Machine-learning estimates, not calculations

ML-HSE06 run on aluminum nitride (AlN), Nb–Mn defect pair (Nb_Al–Mn_i) (remark: shallow levels aren't counted) finished: (0/-) level relative to the valence band maximum = 4.94 eV
ML-estimated HSE06 run on hexagonal lanthanum oxide, Cd–I defect pair (Cd_La–I_O) (remark: shallow levels aren't counted) finished: (6+/4+) level relative to the valence band maximum = 0.3 eV
surrogate HSE06 run on theta-alumina, Mg–Mn defect pair (Mg_Al–Mn_Al) (remark: shallow levels aren't counted) finished: (0/-) level relative to the valence band maximum = 2.33 eV
ML-HSE06 run on quartz (silica) (No. 154), Ag–Sn defect pair (Ag_Si–Sn_Si) (remark: shallow levels aren't counted) finished: (0/-) level relative to the valence band maximum = 1.76 eV
ML-HSE06 run on anatase titanium dioxide, C–vacancy defect pair (C_O–Vac_O) (remark: shallow levels aren't counted) finished: (6+/3+) level relative to the valence band maximum = 2.97 eV
ML-predicted HSE06 run on c-indium oxide, Se–Zr defect pair (Se_O–Zr_In) (remark: shallow levels aren't counted) finished: (5+/3+) level relative to the valence band maximum = 0.44 eV
ML-HSE06 run on tetragonal hafnium silicate (HfSiO4) (No. 141), Ge–P defect pair (Ge_Si–P_Si) (remark: shallow levels aren't counted) finished: (+/-) level relative to the valence band maximum = 5.54 eV
ML-HSE06 run on monoclinic hafnium oxide (No. 14), Sc–Ni defect pair (Sc_Hf–Ni_i) (remark: shallow levels aren't counted) finished: (2-/3-) level relative to the valence band maximum = 5.68 eV
ML-estimated HSE06 run on gallium nitride (GaN), B–Cu defect pair (B_Ga–Cu_i) (remark: shallow levels aren't counted) finished: (2+/+) level relative to the valence band maximum = 0.81 eV
surrogate HSE06 run on rutile germanium dioxide, Ta–H defect pair (Ta_Ge–H_i) (remark: shallow levels aren't counted) finished: (2+/0) level relative to the valence band maximum = 3.56 eV
estimated HSE06 run on cubic boron nitride (BN) (No. 216), Ba–F defect pair (Ba_B–F_i) (remark: shallow levels aren't counted) finished: (2+/+) level relative to the valence band maximum = 0.54 eV
ML-HSE06 run on sinoite (disilicon dinitride oxide), F–S defect pair (F_O–S_O) (remark: shallow levels aren't counted) finished: (+/-) level relative to the valence band maximum = 3.78 eV
estimated HSE06 run on gallium arsenide (GaAs), Fe–Te defect pair (Fe_Ga–Te_As) (remark: shallow levels aren't counted) finished: (+/0) level relative to the valence band maximum = 0.11 eV
surrogate HSE06 run on wurtzite beryllium oxide, As–F defect pair (As_O–F_O) (remark: shallow levels aren't counted) finished: (0/2-) level relative to the valence band maximum = 8.11 eV
ML-estimated HSE06 run on diamond cubic Si (Fd-3m), interstitial Cl next to interstitial Ni (remark: shallow levels aren't counted) finished: (+/0) level relative to the valence band maximum = 1.02 eV
ML-predicted HSE06 run on molybdenite (molybdenum disulfide) (No. 194), Cl–Ga defect pair (Cl_S–Ga_Mo) (remark: shallow levels aren't counted) finished: (0/-) level relative to the valence band maximum = 0.05 eV